Approximate values from a learned model for materials that may not exist (not simulated directly):

the LaScO3/SrSnO3 heterojunction, pseudomorphic on BaSn0.25Ti0.75O3(001) was studied in an ML model of a dielectric-dependent hybrid + SOC (remark: this method failed a lab check), where its electron barrier from the first layer into the second equals -2.53 eV.